Surrogate-model predictions

{"formula": "ZrO2", "sg": "P21/c", "case": "Fe migration by the vacancy mechanism, monoclinic, on Zr's site, paired with a vacancy of Zr, charge 0", "xc": "surrogate HSE06", "diffusion barrier [eV]": 3.38}
{"formula": "4H-SiC", "case": "Al on Si's site next to N on Si's site", "xc": "ML-HSE06", "neutral binding energy [eV]": 2.52}
{"formula": "monoclinic HfO2", "case": "single Lu atom replacing Hf adjacent to the Li-on-Hf substitution", "xc": "estimated HSE06", "binding energy in the neutral charge state [eV]": 1.09}